Estimates for ideal, clean interfaces

Q: What does ML-predicted r2SCAN+rVV10 give for a CoPt(100)/YGa$_2$(10-11) stack?
A: The work of separation is 3.52 J/m².

Task: estimate the ML-predicted r2SCAN+rVV10 result for a PtSn$_2$(111)/Tc(0001) stack.
Answer: work of separation 2.76 J/m²

Q: What does ML-predicted r2SCAN+rVV10 give for a Pd$_2$B(101)/Nb$_2$GaC(0001) stack?
A: The work of separation is 4.61 J/m².

Q: What does ML-predicted r2SCAN+rVV10 give for Pm-3n V3Sb(100) on Cmcm NbB(010)?
A: The work of separation is 4.55 J/m².